Estimates, from a fitted model

For each compound: ML-estimated forbidden gap [eV]; ML-estimated indentation hardness [GPa]; ML-estimated Debye temperature θ_D [K]; ML-estimated highest optical mode frequency [meV]
B4O 3.3 33 1298 150
Ba<sub>1.16</sub>Sr<sub>0.84</sub>ZnWO<sub>6</sub> 3.6 8 354 105
InGa(CuS2)2 1.9 3.4 308 44.9
CsPbBr2.24Cl0.76 2.5 0.41 126 17.6
monoclinic Si<sub>0.6</sub>Ge<sub>2.4</sub>Bi<sub>3</sub>O<sub>10.5</sub> [C2/m] 3.8 5.9 324 121
plumbic iodide (PbI<sub>4</sub>) 1.6 0.49 96.7 19.3
Zr<sub>0.1</sub>Mo<sub>0.9</sub>S<sub>2</sub> 1.7 5.3 318 58.2
Ca0.2Sr4.8Ge3 [I4/mcm] 0.75 2.2 225 24.5